Task: estimate the ML-r²SCAN result for LaMgGa (space group Pnma).
Answer: R at λ = 550 nm 60.7 %

Task: estimate the ML-r²SCAN result for Hf2Ti9Al8Ir2Au6 (space group Cmce, orthorhombic).
Answer: R at λ = 550 nm 53.6 %

Q: What does ML-r²SCAN give for Ag3Pd4Ge (space group I4/mmm, tetragonal)?
A: The R at λ = 550 nm is 57.5 %.

Q: What does ML-r2SCAN+rVV10 give for Sb2SnAs (space group R3m, rhombohedral)?
A: The R at λ = 550 nm is 65.0 %.

Task: estimate the ML-r²SCAN result for MnRh4 (space group I4/m).
Answer: R at λ = 550 nm 74.1 %

Task: estimate the ML-r²SCAN result for AsZn2CrPt4 (space group Cmcm, orthorhombic).
Answer: R at λ = 550 nm 56.5 %

Task: estimate the ML-r²SCAN result for FeCu4 (space group I4/mmm, tetragonal).
Answer: R at λ = 550 nm 61.6 %

Q: What does ML-r²SCAN give for Ti5Nb5Mo2 (space group C2/m, monoclinic)?
A: The R at λ = 550 nm is 55.6 %.

Task: estimate the ML-r²SCAN result for Au4Tl3Sn4 (space group P21/m, monoclinic).
Answer: R at λ = 550 nm 73.5 %

Q: What does ML-r²SCAN give for PrAlGa2 (space group P-3m1, trigonal)?
A: The R at λ = 550 nm is 59.4 %.

Q: What does ML-r²SCAN give for YNb2BN4 (space group R3m, rhombohedral)?
A: The R at λ = 550 nm is 42.2 %.

Q: What does ML-r²SCAN give for ReRh6Pt2 (space group C2/m, monoclinic)?
A: The R at λ = 550 nm is 76.8 %.

Task: estimate the ML-r²SCAN result for Sr2Ir2In3Sn (space group Cm, monoclinic).
Answer: R at λ = 550 nm 46.7 %

Task: estimate the ML-r²SCAN result for Sc2NiPt3P4 (space group P-4m2, tetragonal).
Answer: R at λ = 550 nm 48.9 %

Task: estimate the ML-r²SCAN result for Ti8Ge2C3N3 (space group P-3m1, trigonal).
Answer: R at λ = 550 nm 56.5 %

Task: estimate the ML-r²SCAN result for Sr6Ag5Mg (space group Immm, orthorhombic).
Answer: R at λ = 550 nm 41.1 %